Surrogate-model predictions

gallium nitride, O_i-Fe_Ga pair by ML-predicted HSE06 (remark: shallow levels aren't counted) => (+1/0) donor level below the conduction band 2.58 eV
beta-gallium oxide (space group C2/m), H_i-Cr_i pair by ML-HSE06 (remark: shallow levels aren't counted) => (+3/+2) triple donor level below the conduction band 1.7 eV
alpha-quartz SiO2 (space group P3221), interstitial Li next to interstitial vanadium (V, which isn't a vacancy) by estimated HSE06 (remark: shallow levels aren't counted) => (+1/0) donor level below the conduction band 2.63 eV